Rough figures, taken from calculations and perturbed at random

Compound & Symmetry & Case & Functional & Remark & Result \\
\hline
polar orthorhombic HfO2 & - & carbon on the oxygen site next to lanthanum in place of one hafnium atom & approximate HSE06 & - & stabilization energy of the pair in C_O(-2) + La_Hf(-1) → C_O–La_Hf(-3) -0.6 eV \\
4H-SiC & P63mc & P on C's site next to a vacancy of Si & approximate HSE06 & P_C–v_Si(0) can rearrange into a lower defect; P_C–v_Si can rearrange into a lower defect; v_Si can rearrange into a lower defect & binding energy when E_F lies at mid-gap 3.21 eV \\
wurtzite ZnO & P63mc & vacancy on the O sublattice directly beside Na at a site normally held by Zn & approximate HSE06 & a level of Na_Zn may be missing & binding energy (positive if they attract) (Fermi level at the conduction band's bottom) 0.37 eV \\
wurtzite GaN & - & fluorine in place of one nitrogen atom paired with a gallium vacancy & approximate HSE06 & - & binding energy evaluated at mid-gap 2.93 eV \\
α-quartz SiO2 & - & complex of a C_O substitution and F replacing an O atom & approximate HSE06 & the host may rearrange around C_O–F_O(+3); C_O–F_O(+3) may not be converged & binding energy (Fermi level at the valence band's top) -1.19 eV \\
zinc-blende InP & F-43m & N on P's site next to a vacancy of In & approximate HSE06 & N_P–v_In can rearrange into a lower defect; v_In can rearrange into a lower defect & fixed-charge binding energy for N_P(0) + v_In(-3) → N_P–v_In(-3) 0.22 eV \\
diamond cubic Si & Fd-3m & nearest-neighbour pair of substitutional Sb on the Si site and an interstitial N atom & approximate HSE06 & - & neutral-state association energy 0.82 eV \\
ZnTe & F-43m & Cl atom occupying a Te site next to the Te vacancy & approximate HSE06 & the host may rearrange around Cl_Te–v_Te(+1); v_Te can rearrange into a lower defect & defect-pair binding energy for Cl_Te(+1) + v_Te(0) → Cl_Te–v_Te(+1) 0.32 eV \\
bulk hexagonal BN & - & complex of a C_N substitution and the nitrogen vacancy & approximate HSE06 & - & pair binding energy (C_N(0) + v_N(+1) → C_N–v_N(+1)) 0.24 eV \\
monoclinic Ga2O3 & - & Be on Ga's site next to Ti on Ga's site & approximate HSE06 & - & binding energy (positive if they attract) (Be_Ga(-1) + Ti_Ga(+1) → Be_Ga–Ti_Ga(0)) 0.52 eV \\
bulk 2H-MoS2 & - & vacant Mo site paired with the O-on-S substitution at nearest-neighbour distance & approximate HSE06 & - & fixed-charge binding energy (q = 0) 0.27 eV \\
monoclinic ZrO2 & - & fluorine atom occupying an oxygen site paired with yttrium in place of one zirconium atom & approximate HSE06 & - & binding energy associated with F_O(+1) + Y_Zr(0) → F_O–Y_Zr(+1) 0.1 eV \\
hafnon, HfSiO4 & - & Ti on Hf's site next to interstitial H & approximate HSE06 & - & energy released by the reaction Ti_Hf(-2) + H_i(-1) → Ti_Hf–H_i(-3) -0.69 eV \\
anatase TiO2 & - & Mg-on-Ti substitution adjacent to Y at a site normally held by Ti & approximate HSE06 & the host may rearrange around Mg_Ti–Y_Ti(+1); a lower state of Mg_Ti–Y_Ti(+1) may be missing; the host may rearrange around Y_Ti(+1) & energy gain upon Mg_Ti(0) + Y_Ti(+1) → Mg_Ti–Y_Ti(+1) 1.27 eV \\
Hf0.5Zr0.5O2 in hafnia's polar orthorhombic form, with Hf and Zr in alternate (001) planes & - & Zr vacancy adjacent to Si at a site normally held by Hf & approximate HSE06 & Si_Hf–v_Zr(-4) may not be converged; Si_Hf–v_Zr can rearrange into a lower defect; some electrons of Si_Hf(-2) may be the host's own; v_Zr can rearrange into a lower defect & complex binding energy with E_F at the conduction band's bottom 0.75 eV \\
zinc-blende GaP & - & vacancy on the Ga sublattice and the S-on-P substitution on neighbouring sites & approximate HSE06 & v_Ga can rearrange into a lower defect & association energy for S_P(+1) + v_Ga(-2) → S_P–v_Ga(-1) 1.23 eV \\